{"formula": "Zn8TeSe7", "sg": "F-43m", "case": "H interstitial, in the growth that favours it most", "xc": "ML-r2SCAN with HSE06 band edges", "remark": "further charges may be stable", "ΔE_f(q = +1) with the Fermi energy at the VBM [eV]": 0.98}
{"formula": "Mo5Bi17O23(PO4)5", "sg": "Cm", "xc": "ML-r2SCAN shifted to the HSE06 gap", "E_onset (direct absorption, α = 10/μm) [eV]": 2.78}
{"formula": "Al18Fe3Cu8Si3", "sg": "P3c1", "xc": "ML-r2SCAN meta-GGA", "logarithmic volume derivative of the magnetic moment": 5.80}
{"formula": "Y5AuIr2", "sg": "I4/mcm", "xc": "ML-r2SCAN meta-GGA", "estimated band gap including spin-orbit coupling [eV]": 0.00}
{"formula": "AuInHfO5", "sg": "P2_1", "xc": "ML-r2SCAN shifted to the HSE06 gap", "E_onset (direct absorption, α = 10/μm) [eV]": 3.84}
{"formula": "RbAgThSe3", "sg": "Cmcm", "xc": "ML-r2SCAN+rVV10 shifted to the HSE06 gap", "maximum theoretical PV efficiency for a 0.5-micrometer-thick absorber (direct absorption only) [%]": 4.3}
{"formula": "cadmium(II) sulfide", "sg": "P6_3mc", "case": "S-on-Cd antisite, in the growth that favours it most", "xc": "ML-r2SCAN+rVV10 with HSE06 band edges", "remark": "further charges may be stable", "ΔE_f(q = +2) with the Fermi energy at the VBM [eV]": 1.13}
{"formula": "Te18H16O4S2", "sg": "P-1", "xc": "ML-r2SCAN+rVV10", "conduction-band density-of-states effective mass [m_e]": 1.37}